ML-r²SCAN+rVV10 predicts that Ge0.18Te0.16Se0.66 glass (remark: a learned potential made the glass) has a mass density of 4.47 g cm⁻³. ML-r²SCAN+rVV10 gives amorphous Ti48B34Y18 oxide (remark: a learned potential made the glass) a mass density of 3.68 g cm⁻³. ML-DFT-r2SCAN predicts that Cu0.67N0.33 glass (remark: a learned potential made the glass) has a mass density of 5.88 g cm⁻³. ML-r²SCAN+rVV10 gives amorphous Nb81Sb19 oxide (remark: a learned potential made the glass) a mass density of 4.42 g cm⁻³. ML-r²SCAN+rVV10 gives amorphous Ge14Sb15Ga3Te68 (remark: a learned potential made the glass) a mass density of 5.63 g cm⁻³. ML-r²SCAN+rVV10 predicts that Zn0.83Ba0.17O glass (remark: a learned potential made the glass) has a mass density of 5.55 g cm⁻³. ML-r²SCAN+rVV10 gives B0.34Ti0.34Na0.32O1.35 glass (remark: a learned potential made the glass) a mass density of 2.83 g cm⁻³. ML-r²SCAN+rVV10 predicts that Bi0.58W0.42O2.13 glass (remark: a learned potential made the glass) has a mass density of 7.43 g cm⁻³.